Approximate values: calculated results with some random noise added.

Evaluating the valence band step from CaZrO3 to KNbO3 for KNbO3/CaZrO3 on KTaO3(001) with approximate dielectric-dependent hybrid+SOC gives 0.64 eV.
The approximate r2SCAN (VASP, relaxed) result for the segregation energy relative to the bulk of the boron interstitial at site 3 (3 Ti, 4 Ge and 1 Si neighbours) in an amorphous Ti0.50(Si,Ge)0.50 contact layer on Si0.5Ge0.5 (sample 16) is about -0.02 eV.
As for LaScO3(100) deposited on YNiSb(110), the valence band step from YNiSb to LaScO3 with approximate r2SCAN+rVV10 with HSE06 band edges comes out at -3.31 eV.
With exchange and correlation described by approximate r2SCAN, the three-dimensional migration energy for vacancy-mediated Se diffusion on the Te sublattice in zinc-blende ZnTe (q = +2) is about 1.58 eV.
The energy of the lowest-lying structure found with net charge -1 and pair distance 4.36 Å, referenced to the closest pair obtained with approximate r2SCAN for the Ge_Si–Al_Si pair in 4H-SiC (P63mc) is -0.1 eV.
